Machine-learning estimates, not calculations

According to estimated r²SCAN+rVV10, a Hf(0001)/Nb5Se4(110) stack has a work of separation W_sep of 2.56 J m-2.
At the estimated r²SCAN+rVV10 level, a TiH2(101)/V(110) stack shows a work of separation W_sep of 3.76 J m-2.
According to estimated r²SCAN+rVV10, a Ti5Al2C3(0001)/BAsO4(100) stack (remark: this method failed a lab check: work of separation) has a work of separation W_sep of 4.04 J m-2.
At the estimated r²SCAN+rVV10 level, a Mo2C(101)/LaSe(100) stack shows a work of separation W_sep of 2.1 J m-2.
According to estimated r²SCAN+rVV10, a TiSi2(111) [Fddd]/Pd(110) stack has a work of separation W_sep of 4.63 J m-2.
At the estimated r²SCAN+rVV10 level, a V8N(100)/Nb(100) stack shows a work of separation W_sep of 4.48 J m-2.
According to estimated r²SCAN+rVV10, Ta(110) bonded to CdF2(111) (fluorite structure) (remark: this method failed a lab check: a work of adhesion's change between two substrates) has a work of separation W_sep of 2.04 J m-2.
At the estimated r²SCAN+rVV10 level, P63/mmc AuSn(10-10) on P63/mmc Sr(10-10) shows a work of separation W_sep of 1.92 J m-2.
At the estimated r²SCAN+rVV10 level, Fd-3m Si(111) on Fm-3m PbSe(111) shows a work of separation W_sep of 0.89 J m-2.
At the estimated r²SCAN+rVV10 level, a NbSe2(0001)/RuSb2(110) stack (remark: this method failed a lab check: work of separation) shows a work of separation W_sep of 0.53 J m-2.
At the estimated r²SCAN+rVV10 level, P63/mmc NiSb(10-10) on P63/mmc Sm(0001) shows a work of separation W_sep of 2.51 J m-2.
According to estimated r²SCAN+rVV10, Co(0001) bonded to Zr-terminated Zr2SnC(0001) (211 MAX structure) (remark: this method has passed no lab check, and failed one on pairs that react) has a work of separation W_sep of 4.59 J m-2.
At the estimated r²SCAN+rVV10 level, a TiRe(110)/LiGa(111) stack shows a work of separation W_sep of 2.69 J m-2.
At the estimated r²SCAN+rVV10 level, F-43m InP(110) on Pnma CaZrO3(001) shows a work of separation W_sep of 1.19 J m-2.
At the estimated r²SCAN+rVV10 level, a PtGe(001)/ZrGe2(010) stack shows a work of separation W_sep of 2.45 J m-2.
At the estimated r²SCAN+rVV10 level, a Mo(111)/ThO2(111) stack (remark: this method failed a lab check: work of separation) shows a work of separation W_sep of 1.48 J m-2.
At the estimated r²SCAN+rVV10 level, a TmAu(110)/Si2N2O(010) stack (remark: this method failed a lab check: work of separation) shows a work of separation W_sep of 2.83 J m-2.
According to estimated r²SCAN+rVV10, a ZrSi2(021)/La3TaO7(001) stack (remark: this method failed a lab check: work of separation) has a work of separation W_sep of 1.06 J m-2.
At the estimated r²SCAN+rVV10 level, I4/mmm TiH2(112) on P6/mmm La10Si8O3(10-10) shows a work of separation W_sep of 1.96 J m-2.
According to estimated r²SCAN+rVV10, a BaNbO3(100)/LaNi2(100) stack has a work of separation W_sep of 2.01 J m-2.
At the estimated r²SCAN+rVV10 level, a ThOS(001)/SrHCl(001) stack shows a work of separation W_sep of 0.94 J m-2.
According to estimated r²SCAN+rVV10, a ZnTe(110)/BaZrO3(100) stack has a work of separation W_sep of 0.54 J m-2.
According to estimated r²SCAN+rVV10, Sr(111) bonded to AlN(11−20) (wurtzite structure) (remark: this method failed its lab check) has a work of separation W_sep of 1.39 J m-2.
At the estimated r²SCAN+rVV10 level, a TiSe(10-10)/ScSi(111) stack shows a work of separation W_sep of 1.33 J m-2.